Neural-network predictions for known or invented materials (not first-principles results).

KNaCdBr₄ (space group R3m) | ML-r2SCAN with spin–orbit coupling | conduction-band spin splitting 0.0 meV